# Predictions of a model fitted to DFT for real and hypothetical materials (not simulated directly)

ML-r2SCAN predicts that a Ta<sub>3</sub>W<sub>4</sub>(1 1 0) slab in I4/mmm has an E<sub>surf</sub> of 3.2 J/m2.
ML-r2SCAN predicts that Cr<sub>3</sub>Ge<sub>2</sub>Sc in P6<sub>3</sub>/mmc has a bare plasma frequency ω<sub>pl</sub> of 2.4 eV.
ML-r2SCAN predicts that the crystalline Mo<sub>3</sub>WN<sub>4</sub>/amorphous HfO<sub>2</sub> interface, interfacial oxygen 4.5 nm⁻² (remark: a learned potential made the glass; this method failed a lab check) has an effective work function (EWF) of 5.0 eV.
ML-HSE06 gives N<sub>S</sub> in S<sub>2</sub>W in P6<sub>3</sub>/mmc (remark: further charges may be stable) a (-/0) thermodynamic transition level above the valence band edge of 0.2 eV.
ML-r2SCAN+rVV10 with HSE06 band edges gives the SnO<sub>2</sub>(100)/SiC(110) [F-43m] heterojunction a valence band discontinuity ΔE<sub>v</sub> (positive if higher in SnO<sub>2</sub>) of -2.0 eV.
ML-r2SCAN predicts that LiAcOTe in P4/nmm (remark: without LO-TO splitting) has a maximum zone-center phonon frequency (no LO-TO splitting) of 464 cm-1.
ML-r2SCAN+rVV10 gives ordered Sr<sub>0.5</sub>Ca<sub>0.5</sub>PtMn in P-3m1 a shear modulus of 31 GPa.
ML-r2SCAN predicts that Ca<sub>3</sub>Cd<sub>7</sub>InP<sub>22</sub> in P1 has a shear modulus of 25 GPa.
ML-r2SCAN+rVV10 gives CaTe in P6<sub>3</sub>/mmc (temperature: 300) an isotropic average of the lattice thermal conductivity tensor at 300 K without isotopic disorder (phonon Boltzmann equation, r2SCAN meta-GGA) of 6 W/m·K.
ML-r2SCAN+D3 gives non-crystalline S<sub>63</sub>Sb<sub>23</sub>Ge<sub>14</sub> (remark: a learned potential made the glass) a predicted electronic gap not counting tail states of 2.2 eV.
ML-r2SCAN predicts that a C<sub>2</sub>Ga<sub>5</sub>(1 0 0) slab in C2/c has an E<sub>vac</sub> − E<sub>F</sub> of 4.3 eV.
ML-r2SCAN gives a BeLi<sub>4</sub>O<sub>4</sub>Zn(0 0 1) slab in I-42m an E<sub>surf</sub> of 1.0 J/m2.
ML-r2SCAN+rVV10 predicts that the CeO<sub>2</sub>(110)–Au(001) interface (remark: this method failed a lab check) has a work of separation of 0.9 J/m2.
ML-r2SCAN predicts that non-crystalline Al<sub>2</sub>O<sub>3</sub>-TiO<sub>2</sub>-La<sub>2</sub>O<sub>3</sub> (19.8 mol% TiO<sub>2</sub> and 5.4 mol% La<sub>2</sub>O<sub>3</sub>, balance Al<sub>2</sub>O<sub>3</sub>) (remark: a learned potential made the glass) has a static dielectric constant of 11.
ML-r2SCAN gives Al<sub>3</sub>Si in Fm-3m a heat of formation of 0.2 eV per atom.
ML-r2SCAN gives Sr2Ag3AuSb4 in Cmc21 a shear modulus of 17 GPa.
ML-r2SCAN predicts that Fe<sub>2</sub>Ti<sub>3</sub> in P-3m1 has a heat of formation of -0.1 eV per atom.
ML-r2SCAN+rVV10 gives Ca<sub>2</sub>Se<sub>4</sub>Zr in Pbam (absolute temperature 300 K) a lattice thermal conductivity κ<sub>pure</sub> of isotopically pure material of 1.8 W/m·K.
ML-r2SCAN predicts that GeOPbSe<sub>2</sub> in P2<sub>1</sub>2<sub>1</sub>2<sub>1</sub> has an effective mass of a hole (m*<sub>h</sub>) of 1.2 m0.
ML-HSEsol predicts that Al<sub>5</sub>BaDy<sub>3</sub>O<sub>18</sub>TeTi in P-1 has a heat of formation of -3.1 eV per atom.
ML-r2SCAN gives Al<sub>2</sub>CuLiSi<sub>4</sub>Te<sub>10</sub> in I-42m (absolute temperature 300 K) a lattice thermal conductivity κ<sub>pure</sub> of isotopically pure material of 1.6 W/m·K.
ML-r2SCAN+rVV10 with HSE06 band edges predicts that Li<sub>Mg</sub> in AgAlMg<sub>2</sub>Se<sub>4</sub> in I-42m (remark: further charges may be stable) has a (-/0) thermodynamic transition level above the valence band edge of 0.7 eV.
ML-r2SCAN+rVV10 with HSE06 band edges predicts that the MgCN<sub>2</sub>(01-12)/Ba<sub>2</sub>ZnO<sub>3</sub>(001) heterojunction has a valence band discontinuity ΔE<sub>v</sub> (positive if higher in MgCN<sub>2</sub>) of 0.3 eV.
ML-PBEsol gives CrMoSi in P2<sub>1</sub>/c a bulk modulus B of 246 GPa.
ML-r2SCAN gives Ca2SiSnAs3P in C2 an optical dielectric constant calculated with r2SCAN of 10.
ML-r2SCAN gives Ca<sub>4</sub>Ge<sub>2</sub>N<sub>7</sub>Ta in C2/m a static k value of 35.
ML-r2SCAN with HSE06 band edges predicts that Li<sub>Sr</sub> in O<sub>3</sub>SnSr in Pm-3m (under the most favorable growth conditions for the defect) (remark: further charges may be stable) has a formation energy for E<sub>F</sub> in the middle of the band gap of 1.7 eV.
ML-r2SCAN gives Au<sub>2</sub>Pd<sub>8</sub>Zr in C2/m a heat of formation of -0.4 eV per atom.
ML-HSE06+SOC predicts that AlGaSb (Al fraction 0.6875)/AlAsSb (Sb fraction 0.875), strained to GaSb (001) (remark: this method failed a lab check) has a valence band discontinuity ΔE<sub>v</sub> (positive if higher in Al<sub>0.6875</sub>Ga<sub>0.3125</sub>Sb) of 0.2 eV.
ML-r2SCAN predicts that La/Y site exchange in Ge<sub>4</sub>La<sub>5</sub>Y in Cc (charge: 0) has an antisite pair formation energy (nearby sites) of -0.1 eV.
ML-HSE06 gives SnSrTe<sub>3</sub> in P1 a predicted band gap of 0.9 eV.
ML-r2SCAN gives SrAg3B in P-3 a predicted band gap of 0.0 eV.